Estimated by a model fitted to DFT

monoclinic hafnium oxide, Ta_Hf–K_i center by ML-predicted HSE06 => binding energy (positive if they attract) (Ta_Hf(0) + K_i(+1) → Ta_Hf–K_i(+1)) 0.19 eV
α-quartz SiO2 (P3221), Re on Si's site next to S on O's site by ML-predicted HSE06 (remark: shallow levels aren't counted) => transition level above valence band (+3/+2) 0.62 eV
cubic diamond (carbon), C_i–Na_i center by ML-estimated HSE06 => binding energy (positive if they attract) (C_i(-1) + Na_i(+1) → C_i–Na_i(0)) 3.21 eV
alpha-Al2O3 (R-3c), interstitial Al next to interstitial F by ML-estimated HSE06 (remark: shallow levels aren't counted) => transition level above valence band (+2/+1) 6.38 eV
rutile tin dioxide (P4_2/mnm), Li_Sn–Sb_Sn center by surrogate HSE06 => binding energy (positive if they attract) (Li_Sn(0) + Sb_Sn(+1) → Li_Sn–Sb_Sn(+1)) 0.46 eV
zinc-blende InP (F-43m), Ga on P's site next to N on P's site by ML-HSE06 (remark: shallow levels aren't counted) => transition level above valence band (0/-1) 0.89 eV
GaN (gallium nitride), Re_Ga–Cu_i center by surrogate HSE06 => binding energy (positive if they attract) (Re_Ga(+1) + Cu_i(+1) → Re_Ga–Cu_i(+2)) 0.1 eV
SiC (silicon carbide) (F-43m), diffusion of interstitial phosphorus, 3C, charge state 0 by estimated HSE06 => migration barrier 1.59 eV
Si (silicon), Be_i–Mn_i center by estimated HSE06 => binding energy (positive if they attract) (between neutral defects) 0.99 eV
2H-molybdenum disulfide (P6_3/mmc), Nb_Mo–Sn_Mo center by surrogate HSE06 => binding energy (positive if they attract) (Nb_Mo(-1) + Sn_Mo(-2) → Nb_Mo–Sn_Mo(-3)) -0.89 eV
wurtzite BeO (P63mc), Cl on O's site next to Hf on Be's site by ML-predicted HSE06 => binding energy (positive if they attract) (Cl_O(+1) + Hf_Be(0) → Cl_O–Hf_Be(+1)) 1.04 eV
CdTe (cadmium telluride), C_i–Cr_i center by ML-predicted HSE06 (remark: shallow levels aren't counted) => transition level below conduction band (+2/+1) 1.14 eV
cubic Sc2O3 (Ia-3), Sr on Sc's site next to interstitial Li by ML-estimated HSE06 => binding energy (positive if they attract) (Sr_Sc(-1) + Li_i(+1) → Sr_Sc–Li_i(0)) 0.31 eV
wurtzite ZnO (P63mc), Ti on Zn's site next to interstitial Zn by ML-HSE06 (remark: shallow levels aren't counted) => transition level above valence band (+4/+3) 1.42 eV
cubic indium oxide, S_O–Sb_In center by ML-estimated HSE06 => binding energy (positive if they attract) (Fermi level at mid-gap) -0.45 eV
MgO (magnesium oxide), diffusion of interstitial germanium, charge state -2 by ML-predicted r2SCAN => migration barrier 1.27 eV